Surrogate-model predictions for real and hypothetical materials.

[ML-r2SCAN+rVV10, from the Fermi surface] Y4Sn3S (P2/c): mean plasma frequency = 2.6 eV
[ML-r2SCAN, from the Fermi surface] V3CrIn2C2 (P3m1): mean plasma frequency = 2.4 eV
[ML-r²SCAN] orthorhombic Co3Mg4PdCa2 (#65): plasma frequency = 3.0 eV
[ML-r²SCAN] triclinic Zn8Mg3Te (#2): plasma frequency = 4.9 eV
[ML-r²SCAN] tetragonal Pd2BaF11 (#140): plasma frequency = 0.5 eV
[ML-r²SCAN] ErSc3Au8 (R3m): plasma frequency = 3.5 eV
[ML-r²SCAN] orthorhombic Ga2RhLi8 (#71): plasma frequency = 4.5 eV
[ML-r²SCAN] monoclinic GeTePRh7 (#8): plasma frequency = 3.0 eV
[ML-r²SCAN] CrNb6O4 (P4/mmm): plasma frequency = 3.7 eV
[ML-r²SCAN] monoclinic InHf2Mo2 (#12): plasma frequency = 2.9 eV
[ML-r²SCAN] monoclinic Mo4Fe5Ga5Nb4TaSc (#8): plasma frequency = 1.8 eV
[ML-r²SCAN] tetragonal Ga2CuPdY (#119): plasma frequency = 6.0 eV
[ML-r²SCAN] orthorhombic Sn3ZnNb12 (#47): plasma frequency = 3.0 eV
[ML-r²SCAN] monoclinic Bi2GaPd8 (#12): plasma frequency = 4.2 eV
[ML-r²SCAN] YFe5 (P6/mmm): plasma frequency = 4.4 eV
[ML-r²SCAN] NbAu6Al (I4/mmm): plasma frequency = 4.5 eV
[ML-r²SCAN] monoclinic Ni5Co2Zr2 (#12): plasma frequency = 2.7 eV
[ML-r²SCAN] rhombohedral AgIn14MgSb2 (#166): plasma frequency = 5.8 eV
[ML-r²SCAN] monoclinic Mg3Ga8 (#12): plasma frequency = 8.3 eV
[ML-r²SCAN] hexagonal In3GaPd2Mg3 (#189): plasma frequency = 5.4 eV
[ML-r²SCAN] orthorhombic In2Pd5Rh (#55): plasma frequency = 4.0 eV
[ML-r2SCAN+rVV10] hexagonal PdU4Hf4Se9 (#187): plasma frequency = 1.8 eV
[ML-r²SCAN] orthorhombic GaAg2Sr6 (#69): plasma frequency = 3.0 eV
[ML-r²SCAN] orthorhombic FeZr2Sc (#72): plasma frequency = 2.6 eV
[ML-r²SCAN] tetragonal Al2Rh9Nb (#123): plasma frequency = 4.6 eV
[ML-r²SCAN] tetragonal Ir4MgIn5 (#123): plasma frequency = 4.7 eV
[ML-r²SCAN] Sr4SiGe3Au4 (C2/m): plasma frequency = 3.1 eV
[ML-r²SCAN] Y6RuSn2 (P-62m): plasma frequency = 1.9 eV
[ML-r²SCAN] Zr2Sc4Al6Zn9 (R-3m): plasma frequency = 3.1 eV
[ML-r2SCAN+rVV10] tetragonal TlAg7Se (#139): plasma frequency = 4.4 eV
[ML-r²SCAN] Zr3MoGa (Cmcm): plasma frequency = 2.9 eV
[ML-r²SCAN] rhombohedral GaHf6LaBa3O2 (#167): plasma frequency = 2.3 eV